Estimates, from a fitted model

Columns: ML-estimated hardness [GPa]; ML-estimated bulk modulus [gigapascals]
tantalum vanadium carbide Ta0.08V0.92C: 31.7, 290
Mg4Cd7 intermetallic: 1.31, 45
LaSiRh3: 4.73, 140
Si2Ho2Cd (P4/mbm): 5.7, 90
NaRb3TeS9: 1.16, 17
GdSbO4 (C2/c, monoclinic): 6.7, 150
CaAs0.6Cd0.4: 2.84, 46
ScRh3Al0.52C0.48: 7.6, 200